Neural-network predictions for known or invented materials.

ML-r2SCAN+D4 gives Lu₄Ge₃S₁₂ [C2/m] a modulus of rigidity of 17.6 GPa.
ML-DFT-r2SCAN predicts that La₆Nd₂O₁₀NF [P1̄] has an ε(0) of 24.2.
ML-r2SCAN+rVV10 predicts that (NH₄)₂Mg₃(SeO₄)₃(OH)₂·2H₂O [Cmc2₁] has an effective mass of holes of 15.3 m₀.
ML-DFT-r2SCAN gives a-SiO₂/(Ag,Ta)O_x/a-HfO₂ (Ag:Ta = 75:25 in the interlayer) (remark: a learned potential made the glass; this method failed a lab check; the HfO2 is largely crystalline) a gate threshold voltage shift of -0.857 V.
ML-r2SCAN with HSE06 band edges predicts that Li on Be's site in BeZn2S3 [Fdd2] (in the growth that favours it most) (remark: further charges may be stable) has an energy of defect formation with the Fermi level at the gap centre of -0.27 eV.
ML-DFT-HSE06 gives the (001) facet of Cr₄As₃PSe₈S₈ [C222] (from the bulk band edges) an ionisation energy of 6.23 eV.
ML-DFT-PBEsol predicts that MgCu₄Ni₃Sn₄S₁₆ [P2/m] has a bulk modulus B_0 of 83 GPa.
ML-DFT (LDA) gives the (100) facet of Pd₇Zn intermetallic [Fm3̄m] a surface energy γ of 2.03 J/m².
ML-DFT-r2SCAN predicts that Sc₂ZnCdCu₂As₄ [P2] has a high-frequency dielectric constant of 18.9.
ML-r2SCAN+rVV10 predicts that GeSe(100) covered by ZrS(001) (remark: this method failed a lab check) has a work of separation of 0.51 J/m².
ML-DFT-r2SCAN gives amorphous Zr61B29Mo10 (remark: a learned potential made the glass) a density of 6.52 g/cm^3.
an ML model of a dielectric-dependent hybrid + spin-orbit coupling predicts that Ba0.5Sr0.5TiO3/SrSn0.5Ti0.5O3 on SrTiO3(001) (remark: this method failed a lab check) has a valence-band edge of Ba₀.₅Sr₀.₅TiO₃ above that of SrSn₀.₅Ti₀.₅O₃ of 0.73 eV.
ML-DFT-r2SCAN gives CsUTaO6 [Imma] (at 300 K) a lattice thermal conductivity without isotope scattering of 1.95 W m⁻¹ K⁻¹.
ML-DFT-r2SCAN predicts that Li₂SrAl₄Si₄O₁₆ [Iba2] has an effective mass of holes of 10.6 m₀.
ML-HSE06 + spin-orbit coupling gives the In₀.₁₈₇₅Al₀.₃₁₂₅Ga₀.₅As–In₀.₃₁₂₅Al₀.₆₈₇₅As₀.₄₃₇₅P₀.₅₆₂₅ heterointerface (substrate: InP(001)) (remark: this method failed a lab check) a valence-band edge of In₀.₁₈₇₅Al₀.₃₁₂₅Ga₀.₅As above that of In₀.₃₁₂₅Al₀.₆₈₇₅As₀.₄₃₇₅P₀.₅₆₂₅ of 0.36 eV.
ML-DFT-r2SCAN predicts that Li₂Ga₇ intermetallic [Cm] has an estimated band-gap energy of 0.15 eV.
an ML model of a learned potential predicts that a-Si₀.₃₄Sr₀.₃₁Sc₀.₂₉Ti₀.₀₆O₀.₈₅₅N₀.₄₆ has a density of 3.69 g/cm^3.
ML-DFT-r2SCAN gives the (110) facet of ordered In₀.₁₂₅Ga₀.₈₇₅As [F4̄3m] (from the bulk band edges) an ionisation energy of 5.08 eV.
ML-r2SCAN+rVV10 gives Sc4Sb3Se [Pmn21] a ΔE_f of -1.28 eV/atom.
ML-DFT-r2SCAN gives Sr₂TiSi₂O₈ [P1] an effective mass of holes of 6.9 m₀.
ML-DFT-r2SCAN predicts that amorphous 27.4Nb₂O₅·51.9TiO₂·20.7La₂O₃ (remark: a learned potential made the glass) has a DC dielectric constant of 25.7.
ML-HSE06, on the structure from r2SCAN gives trigonal tetrasodium uranyl tricarbonate an electronic contribution to the relative permittivity at the HSE06 level of 2.46.
ML-DFT-r2SCAN gives Nb₂NAs [P6₃/mmc] a resistivity ρ at 300 K of 33.4 μΩ-cm.
ML-DFT-r2SCAN gives the (010) surface of La4GeN2 [Cmcm] a surface energy γ of 0.73 J/m².